ML-r2SCAN+rVV10 gives triclinic KNa3GdCrFe4O11 [P1] a conduction-band effective mass of 7.5 mₑ.